# Learned estimates of DFT results for real and hypothetical materials

Compound; Symmetry; System; Functional; Remark; Trap level Et − Ev (0/1-) [eV]
MgHgSe2; P3m1; N on Mg's site; ML-r2SCAN+rVV10 with HSE06 band edges; further charges may be stable; 0.83
K3Ag3As2; R-3m; Ge on As's site; ML-HSE06; further charges may be stable; 0.81
Na2SiO3; Cmc21; Na vacancy; ML-HSE06; further charges may be stable; 1.00
ZnSiAs2; I-42d; interstitial As; ML-r2SCAN with HSE06 band edges; further charges may be stable; 1.04
Ba3Sc4O9; R-3m; Co on Sc's site; ML-HSE06; further charges may be stable; 1.88
Ge4TeSeS2; P63/m; interstitial Se; ML-HSE06; further charges may be stable; 0.68
GaO5SrTa; C2/c; tungsten at the tantalum position (W_Ta); ML-r2SCAN with HSE06 band edges; further charges may be stable; 4.45
ClLuO; P4/nmm; chlorine monovacancy (V_Cl); ML-r2SCAN with HSE06 band edges; further charges may be stable; 5.48
BaSr3Hf3BrN9; Cmm2; Ba on Br's site; ML-r2SCAN with HSE06 band edges; further charges may be stable; 1.27
BPS4; I222; As on S's site; ML-DD-RSH-CAM; further charges may be stable; 2.75
AlSe; R3m; selenium monovacancy (V_Se); ML-r2SCAN+rVV10 with HSE06 band edges; further charges may be stable; 1.31
Cu2BeSiTe4; I-42m; Al on Si's site; ML-HSE06; further charges may be stable; 0.04